Machine-learning estimates, not calculations

Within ML-r²SCAN+rVV10, Im-3m V(110) on I-42d CdSnAs2(110) (remark: this method failed a lab check: work of separation) is found to have a work of separation W_sep of 2.84 J m⁻².

Within ML-r²SCAN+rVV10, a monoclinic Nb6C5(11-1)/cubic TiRu(100) junction is found to have a work of separation W_sep of 4.48 J m⁻².

Within ML-r²SCAN+rVV10, a cubic FeRh(110)/TiSi2(010) [Fddd] junction is found to have a work of separation W_sep of 3.29 J m⁻².

TiAl(101) on SnO2(110) (rutile structure) was studied in ML-r²SCAN+rVV10 (remark: this method failed a lab check: a work of adhesion's change between two substrates), where its work of separation W_sep equals 2.87 J m⁻².

P63/mmc Cd(0001) on Pbcn W2C(010) was studied in ML-r²SCAN+rVV10, where its work of separation W_sep equals 2.32 J m⁻².

Within ML-r²SCAN+rVV10, P63/mmc Pt2B(10-10) on Cmcm Pd3Te2(021) is found to have a work of separation W_sep of 2.26 J m⁻².

an orthorhombic CoB(001)/rhombohedral BaTiF6(01-12) junction was studied in ML-r²SCAN+rVV10 (remark: this method failed a lab check: work of separation), where its work of separation W_sep equals 0.74 J m⁻².

a hexagonal Ta2GaC(0001)/cubic Pd13Te3(111) junction was studied in ML-r²SCAN+rVV10, where its work of separation W_sep equals 4.35 J m⁻².